Estimated by a model fitted to DFT

compound  space group  case  theory  remark  result
anatase TiO2  I41/amd  B on Ti's site next to a vacancy of Ti  ML-estimated HSE  shallow levels aren't counted  transition level above valence band (+1/0) 0.92 eV
baddeleyite-type HfO2  -  nearest-neighbor N_i–Sn_Hf pair  surrogate HSE  -  binding energy (positive if they attract) (Sn_Hf(0) + N_i(-1) → Sn_Hf–N_i(-1)) 0.22 eV
β-Ga2O3  C2/m  nearest-neighbor C_i–Zn_Ga pair  surrogate HSE  -  binding energy (positive if they attract) (Fermi level at the conduction band's bottom) 0.32 eV
GeO2  P42/mnm  Nb migration by the interstitial mechanism, rutile, charge +1  surrogate HSE  -  migration barrier 1.6 eV
monoclinic ZrO2  -  nearest-neighbor Cd_Zr–As_O pair  ML-estimated HSE  -  binding energy (positive if they attract) (between neutral defects) 4.22 eV
Si  -  nearest-neighbor Mn_i–P_Si pair  surrogate HSE  -  binding energy (positive if they attract) (P_Si(+1) + Mn_i(+1) → P_Si–Mn_i(+2)) -0.32 eV
AlN  -  nearest-neighbor Si_N–B_Al pair  estimated HSE  shallow levels aren't counted  transition level above valence band (+2/+1) 1.56 eV
GaP  -  nearest-neighbor Hf_Ga–As_Ga pair  surrogate HSE  -  binding energy (positive if they attract) (As_Ga(0) + Hf_Ga(+1) + e⁻ → As_Ga–Hf_Ga(0)) 0.32 eV
rutile SnO2  P42/mnm  nearest-neighbor Na_i–As_O pair  ML-estimated HSE  shallow levels aren't counted  transition level above valence band (+4/+2) 1.03 eV
hexagonal La2O3  P-3m1  Cl on O's site next to interstitial H  estimated HSE  -  binding energy (positive if they attract) (Cl_O(+3) + H_i(+1) → Cl_O–H_i(+4)) -0.19 eV
4H-SiC  P63mc  nearest-neighbor C_Si–Ag_Si pair  ML-predicted HSE  -  binding energy (positive if they attract) (Ag_Si(-3) + C_Si(0) → Ag_Si–C_Si(-3)) 0.26 eV
α-Al2O3  R-3c  nearest-neighbor Ni_i–Cu_Al pair  ML-HSE  shallow levels aren't counted  transition level above valence band (+1/0) 2.71 eV
cubic Sc2O3  Ia-3  nearest-neighbor Ta_Sc–N_O pair  surrogate HSE  shallow levels aren't counted  transition level above valence band (0/-1) 5.15 eV
hexagonal BN  -  nearest-neighbor S_N–N_B pair  ML-estimated HSE  -  binding energy (positive if they attract) (N_B(-1) + S_N(0) → N_B–S_N(-1)) 3.98 eV
GaN  -  interstitial Fe diffusion, q=0  estimated r²SCAN  -  migration barrier 1 eV
hafnon (HfSiO4)  -  nearest-neighbor Ti_Hf–Nb_Hf pair  surrogate HSE  -  binding energy (positive if they attract) (Nb_Hf(-1) + Ti_Hf(-2) → Nb_Hf–Ti_Hf(-3)) -0.31 eV
alpha-quartz SiO2  -  nearest-neighbor Zn_Si–N_O pair  ML-HSE  shallow levels aren't counted  transition level above valence band (-1/-2) 4.54 eV
cubic Y2O3  Ia-3  Be on Y's site next to a vacancy of O  ML-HSE  shallow levels aren't counted  transition level below conduction band (+1/0) 1.81 eV
rock salt TiC  -  vacancy-assisted diffusion of substitutional K on Ti sites  ML-predicted r²SCAN  -  migration barrier 4.76 eV
MgO  -  nearest-neighbor P_O–C_O pair  ML-estimated HSE  shallow levels aren't counted  transition level above valence band (+5/+3) 1.08 eV
ZrHfO4  Pc  nearest-neighbor Cr_i–Fe_Hf pair, ordered alloy structure  ML-estimated HSE  -  binding energy (positive if they attract) (Fermi level at the host's own trapped hole's level) 0.17 eV
zinc-blende GaAs  F-43m  Li on Ga's site next to Si on As's site  ML-predicted HSE  shallow levels aren't counted  transition level above valence band (-2/-3) 1.24 eV
zinc-blende ZnS  F-43m  B on Zn's site next to F on S's site  surrogate HSE  -  binding energy (positive if they attract) (between neutral defects) 2.03 eV
wurtzite ZnO  P63mc  Hf on Zn's site next to Ti on Zn's site  estimated HSE  -  binding energy (positive if they attract) (between neutral defects) -0.85 eV